Surrogate-model predictions

m-HfO2, C_O-Cd_Hf complex; ML-HSE06; binding energy (positive if they attract) (C_O(+3) + Cd_Hf(-2) → C_O–Cd_Hf(+1)) 2.53 eV
4H-SiC, one B atom in place of a host Si atom and one N atom in an interstitial position side by side; ML-estimated HSE06; defect-pair binding energy for B_Si(-1) + N_i(0) → B_Si–N_i(-1) 1.17 eV